A fitted model's guesses

ML-r²SCAN run on crystalline Ti₃AlC₄ gate on amorphous SiO₂ (remark: a learned potential made the glass; this method failed a lab check) finished: eWF = 3.65 eV
an ML model of a learned potential run on amorphous Sb53Y43Ti4 oxynitride with 12% N finished: mass density = 5.07 g/cc
ML-r²SCAN+rVV10 run on Al2Ga7Ag7Se17 (C2/c) (remark: without LO-TO splitting) finished: highest phonon wavenumber at q = 0 (without LO–TO splitting) = 371 cm⁻¹
ML-HSE06+SOC run on GaAs/In0.3125Al0.6875As on GaSb(110) (remark: this method failed a lab check) finished: VBM of GaAs relative to In₀.₃₁₂₅Al₀.₆₈₇₅As = 0.41 eV
ML-r²SCAN run on Sc₂(C₂H₆)F₈·2H₂O (P-1, triclinic) finished: electronic contribution to the dielectric constant from r2SCAN = 2.17
ML-HSE run on ordered Zr₀.₇₅Ti₀.₂₅O₂ (I-42m, tetragonal), O-site vacancy (remark: further charges may be stable) finished: (0/−1) charge transition level above the VBM = 4.43 eV
ML-HSE run on Sn₇In₈TiTe₁₄Se₂ (I4/mmm, tetragonal) finished: estimated band gap E_g = 0.00 eV
ML-DFT-LDA run on Ti₂GeN (P4/nmm, tetragonal) finished: shear modulus μ = 78 GPa
an ML model of a dielectric-dependent hybrid+SOC run on junction between PbZrO₃ and SrHf₀.₇₅Ti₀.₂₅O₃ grown on PbSnO₃(001) (remark: this method failed a lab check) finished: VBM of PbZrO₃ relative to SrHf₀.₇₅Ti₀.₂₅O₃ = 1.11 eV
ML-r²SCAN with HSE06 band edges run on SnBaTeO₆ (P312, trigonal), O-site vacancy (remark: further charges may be stable) finished: (+1/0) charge transition level above the VBM = 2.24 eV
ML-r²SCAN+D3 run on a-Se₇₄Ge₂₆ (remark: a learned potential made the glass) finished: formation energy = -0.13 eV per atom
ML-r²SCAN+U and HSE06 run on B2Co(SO4)2(TeO3)2 (P-1) finished: ε(0) = 7.3
ML-r²SCAN+rVV10 run on amorphous Zn34S34Si32 oxide (remark: a learned potential made the glass) finished: mass density = 3.16 g/cc
ML-r²SCAN run on C17H18N2O2 (P-1) finished: conduction-band effective mass = 6.8 mₑ
ML-r²SCAN run on Hf₄In₃Ge₂Au₂C₂ (P6₃/mmc, hexagonal) finished: bulk resistivity at room temperature = 38.9 uOhm cm
ML-r²SCAN run on AlScHgSiO₆ (C2, monoclinic) finished: estimated band gap E_g = 2.62 eV
ML-r²SCAN run on Sn₅As₆ (R3m, rhombohedral) finished: bulk modulus B_0 = 31.9 GPa
ML-r²SCAN run on ordered Ba₁.₅Ca₀.₅GeO₄ (P-3m1, trigonal), neutral O-site vacancy, O-rich limit finished: formation energy E_f = 3.89 eV
ML-r²SCAN run on Zr3Cu4Si2 on GaP(001) finished: interfacial energy γ = 0.11 J/m^2
ML-r²SCAN, quasi-harmonic to first order run on Mo₃Re₂Sr₃RbCsO₂₀ (I4₁/a, tetragonal) finished: mean linear thermal expansion coefficient at 300 K from r2SCAN = 15.9 ppm/K
ML-r²SCAN+rVV10 run on amorphous Si97Y3 oxynitride with 48% N (remark: a learned potential made the glass) finished: formation energy = -1.96 eV per atom
ML-r²SCANh run on Eu16TiGe15O48 (Fm-3m) finished: ΔE_f = -2.57 eV per atom
ML-HSE run on BiB₃O₆ (BiBO) (P2₁/c, monoclinic), C-on-O substitution (remark: further charges may be stable) finished: (+1/0) charge transition level above the VBM = 2.29 eV
ML-r²SCAN+rVV10 with HSE06 band edges run on TiN(001) on NaCl(001) (rock salt structure) finished: n-type SBH = 1.65 eV